Estimates from a network trained on simulations (not simulated directly).

crystal & space group & system & functional & lattice thermal conductivity (c) [W/(m K)] \\
\hline
sodium nickel dioxide & C2/m & at 300 K & ML-r2SCAN+U & 9.8 \\
As4Te3Se3 & Cm & at 300 K & ML-r2SCAN+rVV10 & 0.79 \\